TiV2O7 (space group Pa-3), Hf on Ti's site, in the growth that favours it most | ML-r²SCAN with HSE06 band edges (remark: further charges may be stable) | formation energy ΔEf with the Fermi level at the center of the bandgap -0.02 eV